silver phosphate (110) on a Bi2MoO6(100) substrate by ML-r2SCAN+rVV10 (remark: this method failed a lab check) => interface separation energy 1.0 J/m2
copper(100) on a RbYS2(10-14) substrate by ML-r2SCAN+rVV10 (remark: this method failed a lab check) => interface separation energy 1.0 J/m2
Pm-3m YPt3(100) on Ccce AuSn4(010) by ML-r2SCAN+rVV10 (remark: this method failed a lab check) => interface separation energy 3.0 J/m2
Mo3B2(100) on a molybdenum diselenide (0001) substrate by ML-r2SCAN+rVV10 (remark: this method failed a lab check) => interface separation energy 1.5 J/m2
dimolybdenum carbide (010) on a Ni2In3(0001) substrate by ML-r2SCAN+rVV10 (remark: this method failed a lab check) => interface separation energy 3.1 J/m2
neodymium oxychloride (001) on a barium carbonate (001) substrate by ML-r2SCAN+rVV10 (remark: this method failed a lab check) => interface separation energy 0.3 J/m2
LaMg2(100) on a Zr3Ge(110) substrate, lattice match 4 by ML-r2SCAN+rVV10 (remark: this method failed a lab check) => interface separation energy 2.5 J/m2
aluminum antimonide (110) on a CaMg2Bi2(0001) substrate by ML-r2SCAN+rVV10 (remark: this method failed a lab check) => interface separation energy 0.7 J/m2
AlInAs2(100) [zincblende (110)] on a copper gallium sulfide (101) substrate by ML-r2SCAN+rVV10 (remark: this method failed a lab check) => interface separation energy 0.9 J/m2
Sr2In2O5(100) on a molybdenum diboride (01-12) substrate, lattice match 2 by ML-r2SCAN+rVV10 (remark: this method failed a lab check) => interface separation energy 3.0 J/m2
Ti4O5(001) on a HfMo2(111) substrate by ML-r2SCAN+rVV10 (remark: this method failed a lab check) => interface separation energy 3.4 J/m2
Cu3Au(110) on a SrMg2As2(0001) substrate, lattice match 2 by ML-r2SCAN+rVV10 (remark: this method failed a lab check) => interface separation energy 1.7 J/m2